Estimates, from a fitted model

For each compound: ML-estimated fundamental band gap [eV]; ML-estimated melting point T_m [K]; ML-estimated atomic volume [Å^3]
KMgB3O6 6.85 1198 11.37
Zn0.9Mn0.1In2Te4 1.40 1066 33.0
Ca0.92La0.08SnO3 4.67 2193 12.54
ordered Sr0.5Ca0.5GeO3 4.93 1660 13.25
Pb2(HF2)(AsF6)F2 5.76 606 13.54
Al0.1In0.9Sb 0.40 827 33.6
Rb0.89In0.8Sn0.11Se2 2.23 1008 31.8
Na3Nb2PSe11 1.60 872 25.7